Source of all values: a machine-learned model estimating the named method's output, not calculations or measurements. Some random noise has been added.

Modelling the H_N-Pd_B complex in c-BN with ML-estimated DFT-HSE06, one finds that the binding energy (energy cost of separating the pair) for neutral pair from neutral constituents is 5.9 eV.
We report the ML-estimated DFT-r2SCAN minimum segregation energy (interface minus semiconductor interior, at the most favourable site) for a single Ru interstitial at the buried interface of VSi2 (CrSi2 type)-covered SiGe(001) (remark: an idealized interface) as -2.8 eV.
Using ML-estimated DFT-HSE06, we find that the pairing energy for neutral defects (positive means attraction) for Ba on In's site next to Na on In's site in CuAu-I ordered InGaAs2 (P-4m2, an ordered alloy) is 1.4 eV.
Next is a rhenium–hafnium defect pair (Re_Be–Hf_i) in wurtzite BeO (P63mc), where ML-estimated DFT-HSE06 puts the binding energy of the complex (positive = bound) for neutral defects at 1.62 eV.
The ML-estimated DFT-HSE06 value of the Eb (neutral defects, isolated defects minus complex) for Fe on Zn's site next to interstitial Mn in ZnTe (F-43m) is about 2.09 eV.
System: Ca5Ge3 (relaxed from COD 1525750) on SiGe(001) with one Ta atom in an interstitial position at the interface (remark: an idealized interface); functional: ML-estimated DFT-r2SCAN; segregation energy (dopant energy at the best interface site minus that inside the semiconductor): -1.1 eV.
Question: For one Mg atom in place of a host Si atom at the Si(001) face beneath a layer of WSi2 (remark: an idealized interface), what is the minimum segregation energy (interface minus semiconductor interior, at the most favourable site) in ML-estimated DFT-r2SCAN? Answer: about -2.33 eV.
Within ML-estimated DFT-HSE06, the association energy (neutral defects, energy cost of separating the pair) for substitutional Cd next to substitutional Cu in diamond cubic Si comes to about 1.18 eV.
For a system consisting of a single Te atom replacing Si in the interfacial region of Sr/Si(110) (remark: an idealized interface), the ML-estimated DFT-r2SCAN segregation energy per atom (most stable interface position minus a position inside the semiconductor) is -4.53 eV.
For Na_Si–N_i in zinc blende GeSi (F-43m, No. 216, an ordered alloy), the binding energy (positive if they attract) (between neutral defects) at the ML-estimated DFT-HSE06 level of theory is 1.3 eV.
ML-estimated DFT-HSE06 predicts the binding energy Eb for neutral pair from neutral constituents (positive means attraction) for the N_i-Mg_Ge associate in diamond-cubic Ge to be 1.44 eV.
In this work, the relaxed interfacial work of separation for MoB(110) coated with Ce(111), with an amount of O equivalent to 0.38 ML at the boundary (remark: not checked against measurements) at the ML-estimated DFT-r2SCAN level is 2.30 J m⁻².
